Surrogate-model predictions for materials that may not exist.

[ML-HSE06 hybrid DFT] Eu7GdP8O24 (P21/c): ion-clamped dielectric constant = 3.26
[ML-r2SCAN and HSE06] Ni21Zn6Y2Sb6O45 (Pca2_1, no. 29): ion-clamped dielectric constant = 4.33
[ML-r2SCAN meta-GGA] Mg7Be8TiSe16 (P1): electronic part of the relative permittivity at the r²SCAN level = 5.24
[ML-r2SCAN meta-GGA] BeCu2SiTe4 (Pmn2_1, no. 31): ion-clamped dielectric constant = 10.4
[ML-r2SCAN and r2SCAN+rVV10] HfLi2Ba2Te5 (Pmn2_1, no. 31): ion-clamped dielectric constant = 7.18
[ML-HSE06 hybrid DFT] CaIrO4 (Pbcm): ion-clamped dielectric constant = 10.5
[ML-HSE06, on the structure from r2SCAN+U] CoGa2O4 (cobalt gallate) (P4_122, no. 91): ion-clamped dielectric constant = 3.88
[ML-HSE06 hybrid DFT] TcNi4Mg13O18 (P4/nmm, no. 129): ion-clamped dielectric constant = 3.76